Estimates for ideal, clean interfaces

Within surrogate r²SCAN+rVV10, cubic V3Sb (100) deposited on cubic Rb2PbCl6 (110) (remark: this method failed a lab check: work of separation) is found to have a work per unit area to separate the interface into two free surfaces of 1.84 J/m^2.

Within surrogate r²SCAN+rVV10, hexagonal NaO (10-10) deposited on trigonal CuScS2 (11-20) is found to have a work per unit area to separate the interface into two free surfaces of 1.21 J/m^2.

Within surrogate r²SCAN+rVV10, CsCl-type PrCd (111) deposited on cubic Ir (100) is found to have a work per unit area to separate the interface into two free surfaces of 4.16 J/m^2.

hexagonal TiSe (10-10) deposited on tetragonal MoO2 (001) was studied in surrogate r²SCAN+rVV10, where its work per unit area to separate the interface into two free surfaces equals 1.77 J/m^2.